Estimates from a network trained on simulations for known or invented materials (not first-principles results).

According to ML-r²SCAN, a-Al2O3-SrO-Y2O3 (42.5 mol% SrO and 5.5 mol% Y2O3, balance Al2O3) (remark: a learned potential made the glass) has a formation energy of -3.22 eV/atom.

At the ML-r²SCAN level, amorphous Si54Y42Ti4 oxynitride with 28% N (remark: a learned potential made the glass) shows a formation energy of -2.75 eV/atom.

At the ML-r²SCAN level, amorphous Sr63Sb32Al5 oxide (remark: a learned potential made the glass) shows a formation energy of -2.67 eV/atom.

At the ML-r²SCAN level, amorphous La71Al18Te11 oxide (remark: a learned potential made the glass) shows a formation energy of -3.22 eV/atom.

At the ML-r²SCAN level, amorphous Si86Y14 oxynitride with 17% N (remark: a learned potential made the glass) shows a formation energy of -2.65 eV/atom.

At the ML-r2SCAN+D3 level, a-As60Ga9Si5Te26 (remark: a learned potential made the glass) shows a formation energy of 0.02 eV/atom.

At the ML-r²SCAN level, a-Si0.42Sr0.37Mg0.21OxNy (N/(N+O) = 0.23) (remark: a learned potential made the glass) shows a formation energy of -2.62 eV/atom.

According to ML-r²SCAN, a-Si0.5Ta0.44Ti0.06OxNy (N/(N+O) = 0.4) (remark: a learned potential made the glass) has a formation energy of -2.09 eV/atom.

At the ML-r²SCAN level, amorphous Al65Si23La12 oxide (remark: a learned potential made the glass) shows a formation energy of -3.17 eV/atom.

At the ML-r²SCAN level, amorphous H91Y9 oxide (remark: a learned potential made the glass) shows a formation energy of -2.50 eV/atom.

At the ML-r²SCAN level, a-Al2O3-MgO-SiO2 (32.5 mol% Al2O3 and 31.8 mol% SiO2, balance MgO) (remark: a learned potential made the glass) shows a formation energy of -3.02 eV/atom.

At the ML-r2SCAN+D3 level, amorphous Te36Se64 (remark: a learned potential made the glass) shows a formation energy of 0.08 eV/atom.

According to ML-r2SCAN+D3, amorphous Ge25Y6S69 (remark: a learned potential made the glass) has a formation energy of -0.37 eV/atom.

According to ML-r²SCAN, a-Si0.56Ta0.28La0.16OxNy (N/(N+O) = 0.19) (remark: a learned potential made the glass) has a formation energy of -2.65 eV/atom.

At the ML-r²SCAN level, a-La2O3-SiO2-Al2O3-TiO2 (29.3 mol% La2O3, 10.9 mol% TiO2 and 6.8 mol% Al2O3, balance SiO2) (remark: a learned potential made the glass) shows a formation energy of -3.36 eV/atom.

According to ML-r2SCAN+D3, a-As38Si5Te57 (remark: a learned potential made the glass) has a formation energy of 0.11 eV/atom.